ML-r²SCAN+rVV10 predicts that Ti-Si-O glass (cation ratio Ti:Si = 58:42) (remark: a learned potential made the glass) has a dens. of 3.03 g/cm³.

ML-r²SCAN+rVV10 predicts that amorphous Hf54Y36Sr10 oxynitride with 67% N (remark: a learned potential made the glass) has a dens. of 7.54 g/cm³.

ML-DFT-r2SCAN predicts that amorphous Fe60B30Y10 (remark: a learned potential made the glass) has a dens. of 6.50 g/cm³.

ML-r²SCAN+rVV10 predicts that titanium hafnium aluminum oxide glass (Hf/(Ti+Hf+Al) = 0.22, Al/(Ti+Hf+Al) = 0.19) (remark: a learned potential made the glass) has a dens. of 5.21 g/cm³.

ML-r²SCAN+rVV10 predicts that amorphous Ta53Ti31Hf16 oxide (remark: a learned potential made the glass) has a dens. of 6.94 g/cm³.

ML-r²SCAN+rVV10 predicts that aluminum calcium oxide glass (Ca/(Al+Ca) = 0.31) (remark: a learned potential made the glass) has a dens. of 2.96 g/cm³.

ML-r²SCAN+rVV10 gives tantalum bismuth niobium oxide glass (Bi/(Ta+Bi+Nb) = 0.28, Nb/(Ta+Bi+Nb) = 0.25) (remark: a learned potential made the glass) a dens. of 7.09 g/cm³.

ML-r²SCAN+rVV10 predicts that silicon aluminum boron lanthanum oxide glass (Al/(Si+Al+B+La) = 0.3, B/(Si+Al+B+La) = 0.07, La/(Si+Al+B+La) = 0.05) (remark: a learned potential made the glass) has a dens. of 2.62 g/cm³.

ML-r²SCAN+rVV10 gives amorphous Si42Se33S25 (remark: a learned potential made the glass) a dens. of 2.68 g/cm³.

ML-r²SCAN+rVV10 gives titanium barium oxide glass (Ba/(Ti+Ba) = 0.34) (remark: a learned potential made the glass) a dens. of 4.48 g/cm³.

ML-r²SCAN+rVV10 gives silicon lanthanum titanium zirconium oxide glass (La/(Si+La+Ti+Zr) = 0.17, Ti/(Si+La+Ti+Zr) = 0.08, Zr/(Si+La+Ti+Zr) = 0.03) (remark: a learned potential made the glass) a dens. of 3.24 g/cm³.

ML-r²SCAN+rVV10 predicts that titanium silicon magnesium oxide glass (Si/(Ti+Si+Mg) = 0.25, Mg/(Ti+Si+Mg) = 0.04) (remark: a learned potential made the glass) has a dens. of 3.39 g/cm³.

ML-r²SCAN+rVV10 predicts that BaMgON glass (40.8 at.% Ba, 13.6 at.% Mg, 28.3 at.% O and 17.4 at.% N) (remark: a learned potential made the glass) has a dens. of 4.97 g/cm³.

ML-r²SCAN+rVV10 gives tantalum yttrium hafnium oxide glass (Y/(Ta+Y+Hf) = 0.21, Hf/(Ta+Y+Hf) = 0.16) (remark: a learned potential made the glass) a dens. of 7.65 g/cm³.

ML-r²SCAN+rVV10 gives Zn-Zr-Se glass (40 at.% Zr and 17 at.% Se, balance Zn) (remark: a learned potential made the glass) a dens. of 6.64 g/cm³.

ML-DFT-r2SCAN predicts that Ti-Si-Al glass (42 at.% Si and 8 at.% Al, balance Ti) (remark: a learned potential made the glass) has a dens. of 4.20 g/cm³.